A fitted model's guesses for known or invented materials (not calculations).

[ML-r2SCAN+U and HSE06] Mg2BiSbO6 in R3: IR intensity of the most intense mode = 1841 km/mol